At the ML-r2SCAN meta-GGA level, the Pa2HfSiN2(010) surface in P2_1/c shows a surface energy of 1.65 J/m².
According to ML-r2SCAN meta-GGA, the (001) surface of VFe7Co23SiNi14 in Cmcm has a surface energy of 2.43 J/m².
At the ML-r2SCAN meta-GGA level, the (001) surface of MnRu5Ga6 in Immm shows a surface energy of 1.74 J/m².
At the ML-r2SCAN+rVV10 level, the (0001) facet of BiTeI (bismuth tellurium iodide) in P6_3mc shows a surface energy of 0.12 J/m².
At the ML-r2SCAN meta-GGA level, the (111) surface of ZnIn32Si31 in P-43m shows a surface energy of 0.86 J/m².
According to ML-r2SCAN+rVV10, the Sc3B2MoAs9S22(010) surface in P2_1/m has a surface energy of 0.25 J/m².
At the ML-r2SCAN meta-GGA level, the Si3As2O9(0001) surface in P6_3/m shows a surface energy of 0.29 J/m².
According to ML-r2SCAN meta-GGA, the CsAsTe2(10-11) surface in P6_3/mmc has a surface energy of 0.14 J/m².
At the ML-r2SCAN meta-GGA level, the (112) surface of Ba5Zn2In in I4/mcm shows a surface energy of 0.41 J/m².
At the ML-r2SCAN meta-GGA level, the (010) facet of TaGe2 (tantalum digermanide) in Cmcm shows a surface energy of 1.31 J/m².
At the ML-r2SCAN meta-GGA level, the Au6AlSi(001) surface in I-42m shows a surface energy of 0.83 J/m².
According to ML-r2SCAN meta-GGA, the (010) surface of La4Ge3Te in Cmmm has a surface energy of 0.50 J/m².
At the ML-r2SCAN meta-GGA level, the (100) surface of EuF2 in Fd-3m shows a surface energy of 0.52 J/m².
According to ML-r2SCAN meta-GGA, the (001) surface of NaAgB2Se4 in Imma has a surface energy of 0.17 J/m².
At the ML-r2SCAN meta-GGA level, the (11-20) surface of Ca3LaPt8 in R3m shows a surface energy of 1.45 J/m².
At the ML-r2SCAN meta-GGA level, the SnNi2(110) surface in Pa-3 shows a surface energy of 1.32 J/m².